Output of a DFT surrogate for real and hypothetical materials (not calculations)

crystal  space group  system  theory  remark  result
monoclinic Ga₂Ni₃PdPt₁₂ intermetallic  #10  -  ML-DFT-HSE06  -  estimated band gap 0.00 eV
V₃Si/3C-SiC(110)  -  -  ML-r2SCAN with HSE06 band edges  this method failed a lab check  electron Schottky barrier 0.34 eV
cubic LuCu₂Y intermetallic  #225  -  ML-DFT-r2SCAN  -  room-temperature resistivity 18.9 uOhm cm
cubic DyMgFeAgPd₃Pt₈  #216  -  ML-DFT-r2SCAN  -  formation energy from the elements -0.50 eV per atom
trigonal scandium aluminum iridium oxide (ScAlIrO₆)  #163  temperature: 300 K  ML-DFT-r2SCAN  -  phonon thermal conductivity of the isotopically pure crystal 11.0 W m⁻¹ K⁻¹
CaMgSi  Pnma  Li on Mg's site  ML-DD-RSH-CAM  further charges may be stable  (0/-) CTL above the VBM 0.00 eV
Sm2Au2Cd  P4/mbm  (201) surface  ML-r2SCAN+rVV10  -  specific surface energy 1.19 J/m2
trigonal CaSi(AsO₄)₂  #147  -  ML-DFT-r2SCAN  -  hole effective mass m_p* 2.52 m0